Learned estimates of DFT results for known or invented materials (not first-principles results).

Sc₃SnN (Pm3̄m, cubic) was studied in ML-DFT-r2SCAN, where its total magnetic moment per atom equals 0.00 μB per atom. Within ML-r²SCAN+rVV10, AgGaS₂(101) with a NbBO₄(110) overlayer is found to have a shortest nearest-neighbour distance across the interface of 1.9 Å. Within ML-DFT-r2SCAN, Y₈GeSe₃S₃ (C2, monoclinic) is found to have an absorptive part ε2 of the interband dielectric function averaged from 800 to 2500 nm of 27. Within ML-DFT-r2SCAN, YZrRuIr (F4̄3m, cubic) is found to have a λ_dip (reflectance) of 454 nm.